Estimates, from a fitted model

Columns: ML-estimated E_g^dir [eV]; ML-estimated band gap [eV]
BaN 0.78 0.58
Cs2S3O10 7.50 7.47
AgBiF4 5.21 4.12
Ba2Ti6S11 0.83 0.51
Pb2Mo2O7 3.51 3.43
P0.096Ge0.8379Fe0.0441Sn0.022 0.71 0.66
Ge0.14Sn0.86S 1.33 1.26
K5Pr2Tl9Te10 1.18 1.07
AgAu2I7 (No. 227) 0.78 0.79
NiIn2Se4 1.11 0.97
Bi2MgS4 1.79 1.22
MgP2 (No. 92) 2.38 2.21
SrDyAgSe3 2.40 2.14
Cu3Te2Cl2 1.31 1.12
SnS0.99Br0.01 1.33 1.14
Al2Ca3Cd3P6 1.98 1.86